compound  symmetry  functional  result
Ca28Al11 intermetallic  Imm2  ML-DFT (r2SCAN)  plasma frequency 1.33 eV
Y4Ge4IrRh  R32  ML-DFT (r2SCAN)  plasma frequency 2.30 eV
molybdenum nickel silicide MoNi2Si3  Cmmm  ML-DFT (r2SCAN)  plasma frequency 3.76 eV
Ti3Ta3Pt2  R-3m  ML-DFT (r2SCAN)  plasma frequency 3.35 eV
Eu2Ni2SiC  Pm  ML-DFT (r2SCAN)  plasma energy in r2SCAN 2.11 eV
palladium gold antimonide Pd6AuSb2  C2/m  ML-DFT (r2SCAN)  plasma frequency 4.98 eV
SrCuIn6 intermetallic  P4/mmm  ML-DFT (r2SCAN)  plasma frequency 4.97 eV
SnTaTe2  P-6m2  ML-r2SCAN+rVV10  plasma frequency 3.80 eV
Zr6Mn4Al3Cu15Mo2  Pbam  ML-DFT (r2SCAN)  plasma frequency 2.09 eV
ScNi4Ga intermetallic  R-3m  ML-DFT (r2SCAN)  plasma frequency 3.57 eV
In2Ga3Sn9Ru8 intermetallic  Pn-3m  ML-DFT (r2SCAN)  plasma frequency 2.30 eV
TaMnCr2Si2Os2  I4/mmm  ML-DFT (r2SCAN)  plasma frequency 2.40 eV
Pt3Zn2Al intermetallic  Cmmm  ML-DFT (r2SCAN)  plasma frequency 7.13 eV
Ta4MoFe intermetallic  P4/mmm  ML-DFT (r2SCAN)  plasma frequency 5.10 eV
ErZnIn intermetallic  P63/mmc  ML-DFT (r2SCAN)  plasma frequency 4.41 eV
rhodium gallium arsenide Rh3GaAs2  P21/m  ML-DFT (r2SCAN)  plasma frequency 3.02 eV
ordered MoAs0.5P0.5  Imm2  ML-DFT (r2SCAN)  plasma frequency 4.00 eV
Ti17Zn3Fe12Ag14 intermetallic  C2  ML-DFT (r2SCAN)  plasma frequency 2.36 eV
ordered BaAl0.75In1.25  P-6m2  ML-DFT (r2SCAN)  plasma frequency 2.57 eV
Pr2Al4Co3Pt3 intermetallic  P2  ML-DFT (r2SCAN)  plasma frequency 2.37 eV
indium rhodium silicide InRhSi  Pnma  ML-DFT (r2SCAN)  plasma energy in r2SCAN 4.49 eV
calcium cobalt silicide CaCo2Si3  Cmcm  ML-DFT (r2SCAN)  plasma frequency 3.02 eV
Ni3Ga7  Im-3m  ML-DFT (r2SCAN)  plasma frequency 4.79 eV
Zn2InSr intermetallic  P63/mmc  ML-DFT (r2SCAN)  plasma energy in r2SCAN 4.80 eV